Pm-3m YPt3(100) on Pbca PdS2(001) by ML-r2SCAN+rVV10 (remark: this method failed a lab check) => W_sep 1.94 J/m^2
orthorhombic FeAl6 (100) deposited on tetragonal Ba2CaWO6 (001), coincidence cell 3 by ML-r2SCAN+rVV10 (remark: this method failed a lab check) => W_sep 1.76 J/m^2
mullite-type Bi2Al4O9 (010) deposited on trigonal Cs2PtC2 (10-10) by ML-r2SCAN+rVV10 (remark: this method failed a lab check) => W_sep 0.38 J/m^2
tetragonal Sn (110) deposited on orthorhombic Al4CO4 (010) by ML-r2SCAN+rVV10 (remark: this method failed a lab check) => W_sep 0.73 J/m^2
P-3m1 BaMg2Bi2(0001) on I41/amd ScVO4(101) by ML-r2SCAN+rVV10 (remark: this method failed a lab check) => W_sep 1.01 J/m^2
tetragonal Sn (110) deposited on X1-La2SiO5 (010) by ML-r2SCAN+rVV10 (remark: this method failed a lab check) => W_sep 0.63 J/m^2
P21/c MoO2(10-1) on F-43m LuNiSb(110) by ML-r2SCAN+rVV10 (remark: this method failed a lab check) => W_sep 1.84 J/m^2
tetragonal Ba3In2O6 (001) deposited on cubic ZnSe2 (100) by ML-r2SCAN+rVV10 (remark: this method failed a lab check) => W_sep 0.55 J/m^2
R3c LiTaO3(11-20) on Pa-3 RuSe2(100) by ML-r2SCAN+rVV10 (remark: this method failed a lab check) => W_sep 1.14 J/m^2
stannite Cu2CdSnTe4 (101) deposited on kesterite Cu2ZnSnS4 (100) by ML-r2SCAN+rVV10 (remark: this method failed a lab check) => W_sep 0.97 J/m^2
hexagonal perovskite Ba5Nb4O15 (0001) deposited on hexagonal Ru (10-10), coincidence cell 4 by ML-r2SCAN+rVV10 (remark: this method failed a lab check) => W_sep 1.52 J/m^2
P63/mmc LaSeF(10-10) on Pa-3 SrN2O6(111) by ML-r2SCAN+rVV10 (remark: this method failed a lab check) => W_sep 0.38 J/m^2
hexagonal Zr3Al3C5 (0001) deposited on trigonal SrMg2N2 (10-11) by ML-r2SCAN+rVV10 (remark: this method failed a lab check) => W_sep 1.43 J/m^2
P6/mmm TaB2(10-11) on I41/amd ScPO4(100) by ML-r2SCAN+rVV10 (remark: this method failed a lab check) => W_sep 0.81 J/m^2
monoclinic Lu2SiO5 (20-1) deposited on cubic Si (110), coincidence cell 4 by ML-r2SCAN+rVV10 (remark: this method failed a lab check) => W_sep 1.40 J/m^2
cubic Ir (111) deposited on β-Ta2N (0001) by ML-r2SCAN+rVV10 (remark: this method failed a lab check) => W_sep 6.96 J/m^2
cubic RbCaF3 (100) deposited on orthorhombic Sc2Te3 (001) by ML-r2SCAN+rVV10 (remark: this method failed a lab check) => W_sep 0.68 J/m^2
I4/mmm Ba2ZrO4(110) on Fdd2 PtF4(010) by ML-r2SCAN+rVV10 (remark: this method failed a lab check) => W_sep 1.82 J/m^2
tetragonal CoPt (001) deposited on orthorhombic Pd7Se4 (100) by ML-r2SCAN+rVV10 (remark: this method failed a lab check) => W_sep 3.21 J/m^2
orthorhombic RuB2 (100) deposited on trigonal HfTe2 (0001) by ML-r2SCAN+rVV10 (remark: this method failed a lab check) => W_sep 0.68 J/m^2
rock-salt KI (100) deposited on orthorhombic CaZrO3 (010) by ML-r2SCAN+rVV10 (remark: this method failed a lab check) => W_sep 0.61 J/m^2
rock-salt TbTe (100) deposited on perovskite GdScO3 (100) by ML-r2SCAN+rVV10 (remark: this method failed a lab check) => W_sep 1.05 J/m^2
cubic SiC2N4 (100) deposited on orthorhombic CoGe2 (111), coincidence cell 3 by ML-r2SCAN+rVV10 (remark: this method failed a lab check) => W_sep 1.08 J/m^2
tetragonal SnO2 (110) deposited on tetragonal CuGaS2 (110) by ML-r2SCAN+rVV10 (remark: this method failed a lab check) => W_sep 0.97 J/m^2